These calculated values have been blurred a little, so none is exact

1. rhombohedral LaAlO3 (R-3c), Ca on La's site next to Sr on La's site: approximate HSE06 transition level below conduction band (0/-1) 5.11 eV
2. bixbyite indium oxide (Ia-3, cubic), substitutional Zr on the In site paired with an O self-interstitial (Zr_{In}–O_{i}): approximate HSE06 transition level above valence band (+2/+1) 0.5 eV
3. diamond cubic silicon (Fd-3m, cubic), substitutional Au paired with substitutional Ga (Au_{Si}–Ga_{Si}): approximate HSE06 binding energy (positive if they attract) (between neutral defects) 1.41 eV
4. zinc-blende gallium arsenide (F-43m, cubic), interstitial W (W_{i}) diffusion, charge state +2, unpaired electrons: 2: approximate r²SCAN (remark: The search reached its limit of time before it had tried every likely hop, so a lower path is likelier than usual; If the spin changes on the way, to 4 unpaired electrons, the barrier in r2SCAN could be as low as 1.17 eV; If the spin changes on the way, to 4 unpaired electrons, the barrier in HSE06 could be as low as 1.24 eV) migration barrier (in all three dimensions) 1.23 eV
5. α-quartz silica (P3_221, trigonal), interstitial Fe (Fe_{i}) diffusion, charge state +1, unpaired electrons: 3: approximate r²SCAN migration barrier (along [0 0 1]) 0.29 eV
6. β-Ga2O3 (C2/m), Be on Ga's site next to S on O's site: approximate HSE06 binding energy (positive if they attract) (between neutral defects) 1.15 eV
7. tetragonal strontium titanate (I4/mcm, tetragonal), interstitial Al (Al_{i}) diffusion, charge state +3: approximate r²SCAN migration barrier (in all three dimensions) 0.82 eV
8. bulk 2H-tungsten disulfide (P6_3/mmc, hexagonal), interstitial H (H_{i}) diffusion, charge state -1: approximate HSE06 (remark: r2SCAN's barrier changed by -0.10 eV from the smaller supercell to the larger, so it may not be converged in the cell's size) migration barrier (within the (0 0 1) plane) 0.61 eV
9. diamond (carbon), substitutional B paired with substitutional Sn (B_{C}–Sn_{C}): approximate HSE06 binding energy (positive if they attract) (Fermi level at mid-gap) -1.46 eV
10. zinc-blende Si0.5Ge0.5 (F-43m, cubic), substitutional As on the Si site paired with substitutional Sn on the Ge site (As_{Si}–Sn_{Ge}), an ordered alloy: approximate HSE06 (remark: As_Si–Sn_Ge(+1) can rearrange into a lower defect; Sn_Ge(0) can rearrange into a lower defect) binding energy (positive if they attract) (As_Si(+1) + Sn_Ge(0) → As_Si–Sn_Ge(+1)) -0.11 eV
11. wurtzite AlN (P63mc), C on N's site next to S on N's site: approximate HSE06 transition level above valence band (+2/+1) 0.42 eV
12. monoclinic HfO2 (P21/c), S on O's site next to interstitial Cu: approximate HSE06 (remark: S_O–Cu_i(+7) may not be converged; the host may rearrange around S_O–Cu_i(+7); a level of S_O–Cu_i may be missing) binding energy (positive if they attract) (S_O(+4) + Cu_i(+3) → S_O–Cu_i(+7)) -1.74 eV
13. zinc-blende aluminum arsenide (F-43m, cubic), interstitial La (La_{i}) diffusion, charge state +3: approximate r²SCAN (remark: In r2SCAN a form with the displaced host atom further from the guest, or the host further rearranged, lies up to 0.2 eV below the lowest compact form) migration barrier (in all three dimensions) 0.11 eV
14. ordered Hf0.5Zr0.5O2 (Pc, monoclinic), substitutional W on the Hf site paired with a H interstitial (W_{Hf}–H_{i}), an ordered alloy: approximate HSE06 transition level above valence band (+1/0) 3.6 eV
15. Sc2O3 (Ia-3), Al migration by the vacancy mechanism, bixbyite, on Sc's site, paired with a vacancy of Sc, charge -3: approximate HSE06 migration barrier (in all three dimensions) 2.44 eV
16. 4H-silicon carbide (P6_3mc, hexagonal), substitutional Mg on the Si site paired with substitutional P on the Si site (Mg_{Si}–P_{Si}): approximate HSE06 binding energy (positive if they attract) (Mg_Si(0) + P_Si(+1) → Mg_Si–P_Si(+1)) 0.07 eV
17. α-gallium nitride, substitutional Ca on the Ga site paired with a Li interstitial (Ca_{Ga}–Li_{i}): approximate HSE06 transition level below conduction band (+1/0) 3.45 eV
18. hexagonal germanium dioxide, substitutional Mg on the Ge site (Mg_{Ge}): approximate HSE06 (remark: the host may rearrange around Mg_Ge(0)) transition level above valence band (0/-1) 2.05 eV
19. alpha-Al2O3 (R-3c), Ca on Al's site next to Cl on O's site: approximate HSE06 binding energy (positive if they attract) (Ca_Al(-1) + Cl_O(+1) → Ca_Al–Cl_O(0)) 1.66 eV
20. zinc-blende indium phosphide (F-43m, cubic), substitutional C on the P site paired with substitutional Cd on the In site (C_{P}–Cd_{In}): approximate HSE06 (remark: C_P–Cd_In can rearrange into a lower defect) binding energy (positive if they attract) (between neutral defects) 0.25 eV
21. beta-silicon nitride, substitutional O on the N site paired with a vacancy on the Si sublattice (O_{N}–V_{Si}): approximate HSE06 (remark: the host may rearrange around O_N–v_Si(0); O_N–v_Si can rearrange into a lower defect; v_Si can rearrange into a lower defect) binding energy (positive if they attract) (O_N(+1) + v_Si(-1) → O_N–v_Si(0)) 2.65 eV
22. alpha-tin monoxide, substitutional Ga on the Sn site paired with substitutional K on the Sn site (Ga_{Sn}–K_{Sn}): approximate HSE06 binding energy (positive if they attract) (Fermi level at the valence band's top) 0.46 eV
23. molybdenite (molybdenum disulfide) (P6_3/mmc, hexagonal), substitutional W on the Mo site paired with a H interstitial (W_{Mo}–H_{i}): approximate HSE06 binding energy (positive if they attract) (W_Mo(0) + H_i(0) → W_Mo–H_i(0)) 0 eV
24. h-boron nitride, substitutional Mg on the B site paired with a vacancy on the B sublattice (Mg_{B}–V_{B}): approximate HSE06 (remark: Mg_B–v_B(-1) has rearranged away from the named sites; Mg_B–v_B(-2) may not be converged; Mg_B–v_B can rearrange into a lower defect) transition level above valence band (-1/-2) 2.95 eV
25. wurtzite zinc oxide (P6_3mc, hexagonal), substitutional Cl on the O site paired with substitutional In on the Zn site (Cl_{O}–In_{Zn}): approximate HSE06 binding energy (positive if they attract) (Cl_O(+1) + In_Zn(+1) → Cl_O–In_Zn(+2)) -0.71 eV
26. TiO2 (I41/amd), F migration by the vacancy mechanism, anatase, on O's site, paired with a vacancy of O, charge +3: approximate r²SCAN (remark: The guest and the vacancy have formal charges of one sign, so they may repel, and be kept together only by the definition; The lowest form's or the saddle's largest moves, in the smaller cell and then in HSE06, add up to over 0.8 Å, so HSE06's value is less sure) migration barrier (in all three dimensions) 1.61 eV
27. rock-salt magnesium oxide, substitutional B on the Mg site paired with substitutional Ti on the Mg site (B_{Mg}–Ti_{Mg}): approximate HSE06 (remark: B_Mg–Ti_Mg can rearrange into a lower defect) binding energy (positive if they attract) (B_Mg(0) + Ti_Mg(0) → B_Mg–Ti_Mg(0)) 0.02 eV
28. InGaZnO4 (IGZO) (P2/m, monoclinic), vacancy on the Ga sublattice paired with a vacancy on the O sublattice (V_{Ga}–V_{O}), an ordered alloy: approximate HSE06 (remark: the host may rearrange around v_Ga(0); v_Ga can rearrange into a lower defect) binding energy (positive if they attract) (between neutral defects) 3.8 eV
29. 2H-tungsten diselenide (P6_3/mmc, hexagonal), substitutional Ta on the W site paired with a H interstitial (Ta_{W}–H_{i}): approximate HSE06 binding energy (positive if they attract) (between neutral defects) 2.05 eV
30. monoclinic zirconia, substitutional Sr on the Zr site paired with substitutional Y on the Zr site (Sr_{Zr}–Y_{Zr}): approximate HSE06 (remark: the host may rearrange around Sr_Zr–Y_Zr(0); the host may rearrange around Sr_Zr(0)) binding energy (positive if they attract) (Sr_Zr(0) + Y_Zr(0) → Sr_Zr–Y_Zr(0)) 0.93 eV
31. garnet YAG (Ia-3d, cubic), interstitial Cu (Cu_{i}) diffusion, charge state +2, unpaired electrons: 1: approximate r²SCAN migration barrier (along [1 -1 -1]) 0.75 eV
32. diamond-cubic germanium, substitutional In paired with substitutional S (In_{Ge}–S_{Ge}): approximate HSE06 transition level below conduction band (+1/0) 0.26 eV